Rough figures, taken from calculations and perturbed at random

We ran approximate r2SCAN on Co_int, q = +2 in GaN (wurtzite, unpaired electrons: 3) and found that its migration enthalpy (within the (0 0 1) plane) is 0.7 eV.
We ran approximate r2SCAN on niobium hopping via vacancies in ZrN (Fm-3m) (rock-salt, on Zr's site, paired with a vacancy of Zr) and found that its activation energy for migration (in all three dimensions) is 3.96 eV.
When interstitially diffusing Mn with charge +3 in α-Al2O3 (unpaired electrons: 2) is calculated with approximate r2SCAN (remark: If the spin changes on the way, to 4 unpaired electrons, the barrier in r2SCAN could be as low as 2.45 eV; In HSE06 the form with 4 unpaired electrons is 0.11 eV lower, and its own barrier is 2.27 eV), the migration energy (in all three dimensions) is 3.78 eV.
When As_int carrying total charge -1 in orthorhombic YF3 is calculated with approximate r2SCAN, the migration energy (in all three dimensions) is 0.87 eV.
We ran approximate HSE06 on the +3 state of the interstitial La atom in SnO (P4/nmm) (tetragonal) (remark: In r2SCAN a form with the displaced host atom further from the guest, or the host further rearranged, lies up to 0.3 eV below the lowest compact form) and found that its activation energy for migration (within the (0 0 1) plane) is 1.83 eV.
We ran approximate r2SCAN on Al_B + V_B complex [-3] in BAs (F-43m) (zinc-blende) (remark: The r2SCAN search in 216 sites also met a path whose top is at only about 3.4 eV) and found that its activation energy for migration (in all three dimensions) is 3.82 eV.
When Hf atom at an interstitial site [+4] in GeO2 (α-quartz) is calculated with approximate HSE06, the hopping barrier for long-range diffusion (along [0 0 1]) is 1.16 eV.
When Br atom at an interstitial site in charge state +1 in In2O3 (Ia-3) (bixbyite) is calculated with approximate HSE06, the kinetic barrier to long-range diffusion (in all three dimensions) is 0.75 eV.
When K on interstitial sites in the +1 charge state in TiO2 (anatase) is calculated with approximate HSE06, the migration barrier (in all three dimensions) is 0.59 eV.
We ran approximate HSE06 on interstitial Fe atoms with charge +3 in ZrO2 (monoclinic, unpaired electrons: 3) (remark: If the spin changes on the way, to 5 unpaired electrons, the barrier in r2SCAN could be as low as 2.87 eV; If the spin changes on the way, to 5 unpaired electrons, the barrier in HSE06 could be as low as 2.59 eV) and found that its diffusion barrier (along [1 0 1]) is 2.52 eV.
We ran approximate r2SCAN on La migration by the vacancy mechanism in Y2O3 (Ia-3) (bixbyite, on Y's site, paired with a vacancy of Y, charge -3) and found that its rate-limiting migration barrier (in all three dimensions) is 2.42 eV.
We ran approximate r2SCAN on interstitially diffusing H in the +1 charge state in Sc2O3 (Ia-3) (bixbyite) and found that its kinetic barrier to long-range diffusion (in all three dimensions) is 0.94 eV.
We ran approximate r2SCAN on sulfur hopping via vacancies in Si2N2O (Cmc21) (orthorhombic, on N's site, paired with a vacancy of N, charge +2) (remark: At the highest saddle the closed shell isn't the lowest electronic state) and found that its hopping barrier for long-range diffusion (along [0 0 1]) is 4.69 eV.
When the Si interstitial carrying total charge +2 in zinc-blende InP is calculated with approximate r2SCAN, the migration enthalpy (in all three dimensions) is 1.02 eV.
We ran approximate r2SCAN on the interstitial Au atom [-1] in α-quartz SiO2 and found that its migration barrier (along [0 0 1]) is 0.48 eV.
We ran approximate r2SCAN on C(Ge) diffusing via V(Ge) in the 0 charge state in Ge (Fd-3m) (diamond-cubic) (remark: The final single points moved r2SCAN's barrier by -0.16 eV, so it depends on the k-points, or on which electronic state a run finds; At the lowest form or the saddle a carrier is only weakly bound, and spreads over much of the supercell) and found that its long-range migration barrier (in all three dimensions) is 2.01 eV.